Values estimated by a neural network for materials that may not exist (not first-principles results):

1. LiVS2 in P31m: ML-HSE06 estimated energy gap 1.46 eV
2. Cs3Sr6CaF18 in P1: ML-r2SCAN static dielectric constant κ 8.9
3. Be3B2N4 in Pnnm, interstitial H, in the growth that favours it most: ML-r2SCAN with HSE06 band edges (remark: further charges may be stable) midgap formation energy 1.73 eV
4. crystalline CrAuC2 on amorphous ZrO2: ML-r2SCAN (remark: a learned potential made the glass; this method failed a lab check) WF_eff 4.32 eV
5. amorphous 91.3HfO2–5.4Al2O3–3.3La2O3 (mol%): ML-r2SCAN (remark: a learned potential made the glass) static relative permittivity ε_r 18.6
6. MgZn2As2 in P42/nmc, Vac(As): ML-r2SCAN+rVV10 with HSE06 band edges (remark: further charges may be stable) E(0/−) - E_VBM 0.74 eV
7. SrTiO3(100) with a Li2Te(110) overlayer, coincidence cell 4: ML-r2SCAN+rVV10 with HSE06 band edges valence-band edge of Li2Te above that of SrTiO3 2.67 eV
8. NiAu2O4 in I41/amd, (001) surface: ML-r2SCAN+U ionization potential 6.52 eV